film of Ge$_{0.9}$La$_{0.1}$O$_{1.95}$ on SiGe by ML-r2SCAN with hybrid band edges (remark: a learned potential made the glass; this method failed a lab check) -> electron barrier 0.89 eV
film of La$_{0.7}$B$_{0.3}$O$_{1.5}$ on Ge by ML-r2SCAN with hybrid band edges (remark: a learned potential made the glass; this method failed a lab check) -> electron barrier 3.15 eV
film of Lu$_{0.6}$Si$_{0.4}$O$_{1.7}$ on 4H-SiC by ML-r2SCAN with hybrid band edges (remark: a learned potential made the glass; this method failed a lab check) -> electron barrier 1.29 eV
film of Sm$_{0.7}$Mg$_{0.3}$O$_{1.35}$ on GaN by ML-r2SCAN with hybrid band edges (remark: a learned potential made the glass; this method failed a lab check; 4f levels left out) -> electron barrier 1.24 eV
film of Mg$_{0.7}$Ta$_{0.3}$O$_{1.45}$ on 4H-SiC by ML-r2SCAN with hybrid band edges (remark: a learned potential made the glass; this method failed a lab check) -> electron barrier 0.51 eV
film of Si$_{0.8}$Zr$_{0.2}$O$_{1.71}$N$_{0.19}$ on 4H-SiC by ML-r2SCAN with hybrid band edges (remark: a learned potential made the glass; this method failed a lab check) -> electron barrier 2.16 eV
film of Nb$_{0.7}$In$_{0.3}$O$_{2.2}$ on 4H-SiC by ML-r2SCAN with hybrid band edges (remark: a learned potential made the glass; this method failed a lab check) -> electron barrier -0.30 eV
film of Sc$_{0.6}$Zr$_{0.4}$O$_{1.7}$ on Si by ML-r2SCAN with hybrid band edges (remark: a learned potential made the glass; this method failed a lab check) -> electron barrier 1.36 eV